Estimates, from a fitted model

# ML-estimated band gap [eV]
Ag0.43Ga1.57Se1.9 | 1.81
Lu0.1La0.9H2.9 | 1.90
Ca2In2O5 | 3.61
Ga5KSe12Sr4 | 2.56
cubic PbS0.4Se0.6 (space group Fm-3m) | 0.26
Co2.9Ni0.1O4 | 1.46
Cs3Gd3S10Sn2 | 2.72
Ag3SBr0.59I0.41 | 1.03
CuHfNaTe3 | 0.56
N11Na6O22Rb5 | 3.16
Er1.88Tb0.12Ti2S7 | 0.86
triclinic O8RbScTe3 (space group P-1) | 3.81
Cu4PrB3O10 (space group Cm) | 2.46
Pr1.84Nd0.16O3 | 4.28
Ag4Al2FeGa2S9 | 2.40
K0.04Cs2.96GaP2 | 1.45
K3In8Sb6S22 | 1.92
InS4Ta | 1.53
I2O7Rb4 | 4.26
Si0.24Ge0.76 | 0.96
Bi2SeO6 | 3.03
Ba0.56Sr0.44TiO3 | 3.38
S4Sr3Tb2Te2 | 2.24
Ge2Os | 0.38
CdGaSSb | 1.11
AlB2F12LiSr | 10.92
Cs3O13PS3 | 6.94
Al5Cd4KTe12 | 2.11
CeTa2Tl2S7 (space group P21/c) | 1.04
Na2.9K0.1InAs2 | 0.98
F21Hg6Rb6Sb | 3.96
Ag1.88Ga2Cu0.12SiS6 | 3.01